Estimates, from a fitted model

# ML-estimated bandgap [eV]; ML-estimated room-temperature thermal conductivity [W/mK]
Ca$_{0.51}$Ge$_{0.49}$O 2.86, 3.5
Co$_{0.5}$Cd$_{0.5}$S 1.57, 3.2
SrScSi$_4$N$_7$ 4.58, 6.4
SrCaSe2 3.85, 5.6
MnP$_{0.97}$Si$_{0.03}$Se$_3$ 2.37, 6.2
Sr$_2$In$_{0.1}$Ga$_{0.9}$NbO$_6$ 3.77, 3.2
La$_5$Co$_{3.165}$Cu$_{3.165}$S$_7$O$_4$ (Imma) 1.45, 1.6
Sr2LiGaO4 4.98, 3.1
Ca$_{0.95}$Sr$_{3.05}$YB$_3$O$_{10}$ 6.20, 1.6
Rb$_3$Mn$_2$Sn$_2$Br$_{15}$ 2.82, 0.55
ordered BaZn$_{0.5}$Mg$_{0.5}$O$_2$ 4.33, 1.7
EuCu2PbSe4 1.00, 0.9
SmFeS$_{0.2}$O$_{2.8}$ 1.69, 2.4
P$_{0.0078}$In$_{1.72}$As$_{0.2522}$O$_3$ 3.61, 3.4
CuBi$_3$S$_3$N$_2$F$_{11}$ 2.39, 0.9
Na$_2$MnGe$_2$Se$_{3.78}$O$_{2.22}$ 2.44, 1.2
CsLi$_{0.24}$W$_{1.76}$O$_6$ 3.50, 1.6
In$_{0.29}$Ga$_{0.71}$P 2.18, 18
ordered K$_{1.5}$Na$_{2.5}$SiTe$_4$ 2.19, 0.61
TlBiTeSe (R$\bar{3}$m) 0.07, 0.68
La4Ge3Se6O6 2.46, 1.5
Ga$_2$O$_{2.95}$S$_{0.05}$ 4.87, 9
P0.4N0.6 3.59, 40
Ga$_4$Ag$_2$Te$_7$ 1.17, 1.5